Throughout this document, values are a machine-learned model's estimates of what the named functional would produce, not calculations or measurements. Some random noise has been added.

Checked the ML-estimated r²SCAN interfacial segregation energy (energy at the preferred interface site, taking the semiconductor interior as zero) for an extra Au atom between lattice sites at the interface that SiGe(110) forms with CoSi (remark: an idealized interface) and got about -2.5 eV.
Modelling the S_Si substitutional defect at the interface of SiGe(110) with an overlayer of V3Ge (remark: an idealized interface) with ML-estimated r²SCAN, one finds that the bulk-to-interface transfer energy (dopant energy at the best interface site minus that in the semiconductor) is about -2.9 eV.
For a single F interstitial at the junction of CaAl2 and Si(111) (remark: an idealized interface), the energy of segregation (dopant at the optimal interface site minus dopant in the semiconductor) expected from ML-estimated r²SCAN is about -3.19 eV.
For a substitutional Sb atom where ZrW2 meets Si(111) (remark: an idealized interface), the energy of segregation (dopant at the optimal interface site minus dopant in the semiconductor) expected from ML-estimated r²SCAN is about -0.62 eV.
Checked the ML-estimated r²SCAN interface segregation energy for an interstitial Fe atom sitting between the LaOs2 film and the Si(111) surface (remark: an idealized interface) and got about -2.0 eV.
For substitutional Be at the Re (hcp)/SiGe(001) interface (remark: an idealized interface), the segregation energy per dopant atom expected from ML-estimated r²SCAN is -1.2 eV.
